ML-r2SCAN with HSE06 band edges predicts that the Hf3Ge2/AlGaN2(10-10) interface (remark: this method failed a lab check) has a Schottky barrier Φn of 1.42 eV.
ML-r²SCAN predicts that Cs2BaF4 (space group I4/mmm) has an optical dielectric constant of 2.17.
ML-HSE06 with spin–orbit coupling predicts that an In0.4375Ga0.5625As/Al0.875Ga0.125As0.875P0.0625Sb0.0625 heterostructure on In0.75Al0.25As(001) (remark: this method failed a lab check) has a conduction band offset (Al0.875Ga0.125As0.875P0.0625Sb0.0625 relative to In0.4375Ga0.5625As) of 0.67 eV.
ML-r²SCAN gives the As_Ni–Ni_As double antisite in Ni21As2Si6 (space group Fm-3m) (charge: 0) a site-exchange energy for two neighboring atoms of 2.03 eV.
ML-r2SCAN+rVV10 gives TaN(100)/monolayer WSi2N4 a Wad (unrelaxed) of 0.76 J/m2.
ML-r²SCAN gives CaNi5As3 (space group Cmcm) an E_f of -0.53 eV atom⁻¹.
ML-r2SCAN with HSE06 band edges gives the NbO/F-terminated diamond(111) interface (remark: this method failed a lab check) a Schottky barrier Φn of 0.73 eV.
ML-r2SCAN+rVV10 gives Ag3Ga2P3 (space group Pm) a predicted bandgap of 0.00 eV.
ML-r²SCAN gives the Ge_Pa–Pa_Ge double antisite in PaGe2 (space group Cmce) (charge: 0) a site-exchange energy for two neighboring atoms of 3.38 eV.
ML-r²SCAN predicts that NiPt2Si6 (space group P-3m1) has a shear modulus G of 33.1 GPa.
ML-r²SCAN predicts that Hf3Pd12Au (space group P4/mmm) has a bare plasma frequency ωpl of 3.44 eV.
an ML model of a dielectric-dependent hybrid with spin–orbit coupling gives a β-Al1.5In0.25Ga0.25O3/β-Al1.25Ga0.75O3 heterostructure on β-Al0.75Ga1.25O3(001) (remark: this method failed a lab check) a conduction band offset (β-Al1.25Ga0.75O3 relative to β-Al1.5In0.25Ga0.25O3) of 0.28 eV.
ML-r²SCAN predicts that Mg2NiIr3 (space group Cmmm) has a bare plasma frequency ωpl of 5.60 eV.
ML-r²SCAN gives MnPt2S6 (space group P-3m1) a predicted bandgap of 0.50 eV.
ML-r²SCAN gives the La2InTa3(221) surface (space group P4/mmm) an E_surf of 1.16 J/m2.
ML-r²SCAN predicts that AsCoAg4 (space group F-43m) has a bare plasma frequency ωpl of 3.42 eV.
an ML model of a learned potential gives amorphous silicon lanthanum aluminum oxynitride (La/(Si+La+Al) = 0.3, Al/(Si+La+Al) = 0.08, N/(N+O) = 0.09) a mass density (ρ) of 3.75 g/cm^3.
ML-r2SCAN+rVV10 predicts that KNaHfGeO5 (space group P2_1) has a predicted bandgap of 4.21 eV.
ML-r2SCAN+rVV10 predicts that C7H7CaNO6 (space group C2/c) has a hole effective mass mh* of 7.4 mₑ.
ML-r²SCAN gives amorphous Mg0.76La0.24 (remark: a learned potential made the glass; the modulus is about 15% above a fully relaxed glass's) a Young's modulus of elasticity of 36.9 GPa.
ML-r²SCAN gives the Am3As2S(103) surface (space group Immm) an E_surf of 0.70 J/m2.
ML-r²SCAN gives Nb2CdGeRuO9 (space group P-1) (at 300 K) an isotopically pure lattice thermal conductivity of 3.9 W/(m K).
ML-RPBE predicts that the TiTaMo2(110) surface (space group Fm-3m) has an E_ads of COOH (RPBE) of -1.82 eV.
ML-HSE06, on the structure from r2SCAN predicts that Gd3GaS6 (space group Cmc2_1) has an optical dielectric constant of 5.77.